Rough figures, taken from calculations and perturbed at random.

With approximate HSE, the migration barrier (within the (0 0 1) plane) for interstitial lithium (Li<sub>i</sub>) diffusion in corundum Al<sub>2</sub>O<sub>3</sub> (#167, +1 charge state) is about 2.55 eV.
Within approximate r²SCAN, the migration barrier (in all three dimensions) for Y migration by the vacancy mechanism in GaP (F-43m, zinc-blende, on Ga's site, paired with a vacancy of Ga, charge -3) comes to 2.5 eV.
The approximate HSE migration barrier (within the (0 0 1) plane) for interstitial sodium (Na<sub>i</sub>) diffusion in tetragonal SnO (#129, +1 charge state) is about 0.83 eV.
Going by approximate HSE, the migration barrier (in all three dimensions) for Se migration by the vacancy mechanism in Si (Fd-3m, diamond-cubic, on Si's site, paired with a vacancy of Si, charge 0, unpaired electrons: 2) (remark: If the spin changes on the way, to 0 unpaired electrons, the barrier in r2SCAN could be as low as 2.00 eV; If the spin changes on the way, to 0 unpaired electrons, the barrier in HSE06 could be as low as 2.01 eV) should be 2.2 eV.
Here the migration barrier (within the (0 0 1) plane) for interstitial antimony (Sb<sub>i</sub>) diffusion in hexagonal BN (#194, +1 charge state, unpaired electrons: 2) is given by approximate r²SCAN as 0.2 eV.
What does approximate r²SCAN give for the migration barrier (along [0 0 1]) of interstitial platinum (Pt<sub>i</sub>) diffusion in zircon-type HfSiO<sub>4</sub> (#141, +2 charge state)? 1.4 eV.
The entry for interstitial zirconium (Zr<sub>i</sub>) diffusion in cuprite Cu<sub>2</sub>O (#224, +2 charge state) (remark: r2SCAN's barrier changed by -0.39 eV from the smaller supercell to the larger, so it may not be converged in the cell's size; In r2SCAN another form that isn't compact lies up to 0.2 eV below the one that the barrier counts from; The lowest form's or the saddle's largest moves, in the smaller cell and then in HSE06, add up to over 0.8 Å, so HSE06's value is less sure; At the highest saddle the closed shell isn't the lowest electronic state) records the approximate r²SCAN migration barrier (in all three dimensions) as about 0.60 eV.
The short answer is that the approximate r²SCAN migration barrier (in all three dimensions) for interstitial gold (Au<sub>i</sub>) diffusion in zincblende BN (#216, +1 charge state) is 3.8 eV.
This section concerns V<sub>Ga</sub>-mediated Be<sub>Ga</sub> diffusion in zincblende GaP (#216, -4 charge state) (remark: The guest and the vacancy have formal charges of one sign, so they may repel, and be kept together only by the definition), whose migration barrier (in all three dimensions) in approximate r²SCAN is 2.42 eV.
For the migration barrier (within the (0 0 1) plane) for interstitial fluorine (F<sub>i</sub>) diffusion in tetragonal SnO (#129, -1 charge state), the approximate r²SCAN value is about 0.57 eV.
The value we adopt for the approximate r²SCAN migration barrier (along [1 0 0]) of interstitial arsenic (As<sub>i</sub>) diffusion in rutile GeO<sub>2</sub> (#136, +5 charge state) is 1.38 eV.
System: interstitial carbon (C<sub>i</sub>) diffusion in orthorhombic Si<sub>2</sub>N<sub>2</sub>O (#36, neutral) (remark: At the highest saddle the closed shell isn't the lowest electronic state); functional: approximate r²SCAN; migration barrier (in all three dimensions): about 3.7 eV.
